Formula & Symmetry & Functional & Im ε_inter at ħω = 1.25 eV \\
\hline
Bi3RhCa3 & Cmcm, #63 & ML-DFT-r2SCAN & 18.5 \\
PdIrCo & P3m1, #156 & ML-DFT-r2SCAN & 53.0 \\
Pb3Bi4CdBa2 & R-3m, #166 & ML-DFT-r2SCAN & 24.2 \\
Al4Pd3Sr2Te & P-4m2, #115 & ML-DFT-r2SCAN & 24.9 \\
Y2MgZn4Si3 & P-4m2 & ML-DFT-r2SCAN & 27.7 \\
AlTa2AuC2 & P63/mmc, #194 & ML-DFT-r2SCAN & 31.6 \\
AlGaRu2 & P4/mmm, #123 & ML-DFT-r2SCAN & 2.11 \\
V2Hf2C3 & C2/m, #12 & ML-DFT-r2SCAN & 24.7 \\
Sr2Zn3Cd4Ge & P-4m2 & ML-DFT-r2SCAN & 26.8 \\
Rh3Ga3Y2Sr & P4/m, #83 & ML-DFT-r2SCAN & 25.6 \\
TaTiCu4Po6 & Immm & ML-DFT-r2SCAN & 13.5 \\
In3Zr2Y2 & C2/m, #12 & ML-DFT-r2SCAN & 27.4 \\